According to ML-r2SCAN, monoclinic MgAs₂O₆ (C2/c, monoclinic) has a predicted energy band gap of 3.81 eV.
At the ML-r2SCAN with HSE06 band edges level, ErGa2 on InGaP2(001) (remark: this method failed a lab check; 4f levels left out) shows a Schottky barrier to the conduction band of 0.64 eV.
At the ML-r2SCAN+rVV10 level, triclinic Sn₁₈H₁₈CuN₈O₁₆ (P1̄, triclinic) shows a hole mass of 10.9 m_e.
At the ML-r2SCAN level, tetragonal Ru₂InHfCa₂O₉ (P4/nmm, tetragonal) shows an enthalpy of formation of -2.31 eV atom⁻¹.
According to ML-HSE06 + SOC, GaAs0.9375Sb0.0625/Ge on Zn0.6875Cd0.3125S(110) (remark: this method failed a lab check) has a conduction band lineup (Ge measured from GaAs₀.₉₃₇₅Sb₀.₀₆₂₅) of -0.11 eV.
At the ML-r2SCAN level, In₂O₃–Ta₂O₅–K₂O glass (58 mol% In₂O₃, 28 mol% Ta₂O₅, 14 mol% K₂O) (remark: a learned potential made the glass) shows an εs of 16.2.
At the ML-r2SCAN+rVV10 level, the V₃Ge(110)/CuSbS₂(001) interface (remark: this method failed a lab check) shows an ideal work of separation of 3.94 J/m^2.
According to ML-r2SCAN, LaTa3O9 (P63/m) has a predicted energy band gap of 4.31 eV.
At the ML-RPBE level, the (100) surface of V3Fe (Fm-3m) shows a *CO adsorption energy ΔE from RPBE of -2.56 eV.
According to ML-HSE06, tetragonal GaK₃Cl₄F₂ (I4/mmm, tetragonal) has a predicted energy band gap of 5.72 eV.
At the ML-r2SCAN+rVV10 with HSE06 band edges level, KBr(100) on top of CdP₂(100) shows a valence band lineup (KBr measured from CdP₂) of -2.62 eV.
According to ML-r2SCAN, Si(001) contacted by IrSn, with Sn segregation has an interface energy of 0.12 J/m^2.
According to ML-r2SCAN+rVV10, TiO₂–ZnO–Sc₂O₃ glass (45.8 mol% TiO₂, 42.5 mol% ZnO, 11.7 mol% Sc₂O₃) (remark: a learned potential made the glass) has an E-modulus of 115 GPa.
According to ML-HSE06 + SOC, the Ge/Si₀.₇₈₁₂₅Ge₀.₂₁₈₇₅ heterojunction on Ge(110) (remark: this method failed a lab check) has a valence band lineup (Ge measured from Si₀.₇₈₁₂₅Ge₀.₂₁₈₇₅) of 0.46 eV.
According to ML-r2SCAN+rVV10, a neutral vacancy on the gold sublattice in hexagonal AuCaSb (P6₃/mmc, hexagonal) (under gold-rich conditions) has a defect formation energy of 0.38 eV.
According to ML-r2SCAN+rVV10, monoclinic Al₂PtS₄ (P2₁/c, monoclinic) has a predicted energy band gap of 1.71 eV.
According to ML-r2SCAN, the (101) surface of Cu2Ir2O7 (I41md) has a γ_surf of 1.35 J/m^2.
At the ML-r2SCAN+rVV10 level, Au(001) on Pd-ended PdCoO2(0001) (delafossite structure) (remark: this method failed a lab check) shows an ideal work of separation of 3.46 J/m^2.
According to ML-r2SCAN+rVV10, Hg12H11N3O7 (P-1) has a hole mass of 1.58 m_e.
At the ML-r2SCAN+rVV10 level, P4132 Ta3Al2C(110) on Pnma IrSi(010) (remark: this method failed a lab check) shows an ideal work of separation of 4.01 J/m^2.
At the ML-r2SCAN level, triclinic NiCo₂Zr₃PS₃ (P1, triclinic) shows a predicted energy band gap of 0.00 eV.
According to ML-r2SCAN, a (0001)-oriented surface of hexagonal GaCuTa₄C₂ (P6̄m2, hexagonal) has a γ_surf of 2.25 J/m^2.
At the ML-r2SCAN+rVV10 level, a (112̄)-oriented surface of monoclinic UAg₂Ba₂Se₅ (C2/m, monoclinic) (from the bulk band edges) shows an ionisation energy of 4.45 eV.
According to ML-r2SCAN+rVV10 with HSE06 band edges, Ti(0001) on TiO2(100) (rutile structure) has a Schottky barrier to the conduction band of 0.32 eV.